Note: every value here is a machine-learned estimate of the named method's result; none was calculated or measured. Some random noise has been added.

ML-HSE06 puts the binding energy for neutral defects (positive = bound) for Pd on Si's site next to interstitial Hf in diamond cubic Si (Fd-3m) at 1.9 eV.
Note that the ML-HSE06 complex binding energy for neutral pair from neutral constituents (positive if bound) for the hydrogen-strontium pair (Hᵢ–Sr_Si) in zinc-blende Si₀.₅Ge₀.₅ (an ordered alloy) is 2.17 eV.
Applied to the TeV complex in germanium with the Zn_i defect attached, ML-HSE06 gives the incremental binding energy (separate cluster and interstitial minus the combined complex, all neutral) as about 4.21 eV.
Within ML-HSE06, the binding energy of the added interstitial for the vacancy-dopant cluster C2V in diamond cubic Si (Fd-3m) after capturing interstitial Ta (remark: all defects neutral) comes to 4.7 eV.
For As on Si's site next to O on Ge's site in zinc-blende SiGe (F-43m, an ordered alloy), we find the ML-HSE06 E_bind (neutral defects, positive = bound) to be 1.5 eV.
The predicted trapping energy (energy released when the neutral cluster binds one more neutral interstitial) for diamond-cubic Ge containing an extra Ta atom between lattice sites attached to a single S2V defect, using ML-HSE06, is 2.74 eV.
Q: What is the ML-HSE06 interstitial trapping energy (energy before capture minus energy after, neutral charge states throughout) for an extra W atom between lattice sites bound to the Ga4V complex in diamond cubic silicon (Fd-3m)? A: about 2.0 eV.
The ML-HSE06 prediction for the complex binding energy (neutral pair from neutral constituents, isolated defects minus complex) of the complex formed by substitutional Mn and substitutional Br in elemental silicon (Si) is 2.25 eV.
The ML-HSE06 functional places the attachment energy (one extra neutral interstitial joining a neutral cluster, positive if bound) for the Ni_i defect added to the Ga2V complex in diamond-cubic Ge (Fd-3m) at 2.8 eV.
